Estimates, from a fitted model

For each compound: ML-estimated bulk modulus [GPa]; ML-estimated thermal conductivity [W/(m K)]; ML-estimated mean atomic volume [Å³]; ML-estimated characteristic Debye temperature [K]; ML-estimated energy of formation [eV/atom]
Fe0.02Pt0.98 291, 49.5, 15.08, 240, 0.01
P0.97Si1.88Sn0.12 67, 10.1, 19.58, 483, -0.13
CeRh5P3 176, 3.88, 15.00, 325, -0.98
Mn2NiRh4 190, 38.9, 13.49, 398, -0.23
Co5Ge3 183, 8.4, 12.10, 403, -0.20
ErAsO3 100, 2.62, 13.91, 340, -2.73
TiK2O3 [C2/c, No. 15] 51, 2.34, 16.70, 362, -2.68
MgV2O4.9Se0.1 99, 3.31, 12.65, 462, -2.68